Machine-learning estimates, not calculations

{"formula": "tetragonal TiGa₃(112)/cubic CeO₂(110)", "xc": "ML-estimated r²SCAN+rVV10", "remark": "this method failed a lab check: work of separation", "work of interfacial separation [J/m^2]": 1.63}
{"formula": "bcc Nb(110)/chalcopyrite CuInTe₂(001)", "xc": "ML-estimated r²SCAN+rVV10", "remark": "this method failed a lab check: work of separation", "work of interfacial separation [J/m^2]": 2.24}
{"formula": "monoclinic TaSb₂(201̄)/tetragonal GeO₂(100)", "xc": "ML-estimated r²SCAN+rVV10", "remark": "this method failed a lab check: work of separation", "work of interfacial separation [J/m^2]": 0.29}
{"formula": "Heusler Co₂MnGe(110)/cubic KTaO₃(110)", "xc": "ML-estimated r²SCAN+rVV10", "remark": "this method failed a lab check: work of separation", "work of interfacial separation [J/m^2]": 1.45}
{"formula": "orthorhombic BaPd(010)/emplectite BiCuS₂(001)", "xc": "ML-estimated r²SCAN+rVV10", "remark": "this method failed a lab check: work of separation", "work of interfacial separation [J/m^2]": 1.33}
{"formula": "tetragonal Cr₅B₃(112)/orthorhombic TcP₃(100)", "xc": "ML-estimated r²SCAN+rVV10", "remark": "this method failed a lab check: work of separation", "work of interfacial separation [J/m^2]": 3.63}
{"formula": "tetragonal Ni₂B(110)/orthorhombic TiSi(001)", "xc": "ML-estimated r²SCAN+rVV10", "work of interfacial separation [J/m^2]": 3.76}
{"formula": "bcc W(110)/tetragonal Ga₂Te₅(100)", "xc": "ML-estimated r²SCAN+rVV10", "remark": "this method failed a lab check: work of separation", "work of interfacial separation [J/m^2]": 2.49}